ML-r2SCAN predicts that a neutral vacancy on the Br sublattice (V(Br)) in Ca2AsBr (R-3m, rhombohedral) (Br-rich) has a defect formation enthalpy ΔH_f of 4.28 eV. ML-r2SCAN predicts that a neutral vacancy on the Ir sublattice (V(Ir)) in Ti4CoIr (I41/amd, tetragonal) (Ir-rich) has a defect formation enthalpy ΔH_f of 4.29 eV.